Calculated results with some random noise added

baddeleyite-type hafnium(IV) oxide, substitutional carbon impurity at the oxygen site next to an oxygen vacancy / approximate HSE06 hybrid DFT / binding energy (positive means attraction) for C_O′′ + V_O^•• ⇌ (C_O-V_O)^×: 2.02 eV
4H-carborundum in P63mc, substitutional oxygen impurity at the carbon site next to a substitutional oxygen impurity at the carbon site / approximate HSE06 hybrid DFT (remark: O_C–O_C(+4) may not be converged) / transition level ε(4+/2+) measured from the VBM: 0.35 eV
hafnium zirconate in Pc, substitutional carbon impurity at the oxygen site next to a substitutional nitrogen impurity at the oxygen site, an ordered alloy / approximate HSE06 hybrid DFT (remark: a level of C_O–N_O may be missing) / transition level ε(-/3-) measured from the VBM: 3.48 eV
GaAs in F-43m, Sn migration by the vacancy mechanism, zinc-blende, on Ga's site, paired with a vacancy of Ga, charge -2 / approximate HSE06 hybrid DFT / three-dimensional migration energy: 2.22 eV
rhombohedral lanthanum aluminium oxide, zirconium diffusing interstitially, 4+ charge state / approximate r2SCAN meta-GGA (remark: In r2SCAN a form with the displaced host atom further from the guest, or the host further rearranged, lies up to 0.5 eV below the lowest compact form) / three-dimensional migration energy: 3.08 eV
wurtzite gallium mononitride in P63mc, substitutional lithium impurity at the gallium site next to a nitrogen vacancy / approximate HSE06 hybrid DFT / binding energy (positive means attraction) for Li_Ga′′ + V_N^• ⇌ (Li_Ga-V_N)′: 1.62 eV
fcc iridium, migration of the Re_Ir–V_Ir pair / approximate r2SCAN meta-GGA / three-dimensional migration energy: 2.84 eV
monoclinic ZrO2 in P21/c, Cl on O's site next to Mg on Zr's site / approximate HSE06 hybrid DFT (remark: the host may rearrange around Cl_O–Mg_Zr(+1)) / transition level ε(3+/+) measured from the VBM: 1.08 eV